Estimates, from a fitted model

# ML-estimated band gap [eV]; ML-estimated volume per atom [Å³ per atom]; ML-estimated thermal conductivity [W/mK]; ML-estimated bulk modulus [gigapascals]; ML-estimated Debye temperature θ_D [kelvin]
GeAsP: 1.2, 20, 6.7, 39, 290
In2Al4O9: 5.0, 10.3, 9.1, 200, 650
Cu2Zn0.26Cd0.74SnS4: 1.4, 21, 2.97, 67, 280
Si0.8Sn0.2: 0.79, 22, 28.9, 80, 440
ErInRh2C6O9: 3.2, 16.3, 3.70, 38, 270
K3La0.97Ce0.03P2O8: 7.5, 14.8, 1.79, 60, 400
Sn0.2Ge0.8S: 1.4, 22, 0.96, 36, 250
K1.9H0.1MoO4: 4.7, 17.8, 1.72, 28, 260
Cu1.739Ag0.111Zn0.66Cd0.44SnS4.1: 1.4, 21, 2.25, 67, 280
NiPbS2O6 (Pnma): 3.8, 13.2, 1.75, 55, 320
Ge0.06TePb0.94: 0.30, 33, 1.70, 41, 170
SrHfHgSe4: 1.9, 27, 0.55, 43, 180
Ga2Sn0.2GePb0.8S6: 2.4, 23, 0.91, 34, 240
CsNdS2O8: 7.2, 15.0, 1.63, 44, 300
Al2CuCoO6: 2.1, 9.2, 6.3, 200, 660
Na2Cd3(SO3)4: 4.9, 14.1, 1.36, 41, 300